Estimates, from a fitted model

Columns: ML-estimated energy gap [electron volts]; ML-estimated formation enthalpy [eV/at.]; ML-estimated melting point [kelvin]; ML-estimated θ_D [K]
Ba2InS5Sc (Cmc21): 2.81 -1.94 1549 270
FeSe0.75S0.25: 0.82 -0.41 1251 220
Cs2B3H6S2Cl: 5.24 -0.66 580 200
Sr0.96Ca0.04IBr: 5.42 -2.23 944 160
LiLa6Te3PS8: 1.74 -1.97 1554 250
S0.923O0.077 (P3121): 2.74 -0.11 341 190
La0.6Y0.4H3: 2.19 -0.61 1296 430
Cu1.92O0.99Ti0.0108N0.0792: 2.44 -0.55 1323 200
K2TeWO6: 3.78 -1.96 1064 260
Ca3V2(SeO4)4: 2.95 -2.02 1109 360
Al0.48Ga1.46Fe0.06O2.4As0.6: 2.20 -2.07 1639 430
Sr0.97Cu0.03TaO2N: 2.06 -2.59 2110 470
KScTe2: 1.67 -1.44 1449 210
MgSn0.8Si0.2P2: 2.00 -0.44 1201 360
HfSeO (P4/nmm): 2.22 -2.66 2055 320
Ag6PClO5: 2.19 -0.91 1005 190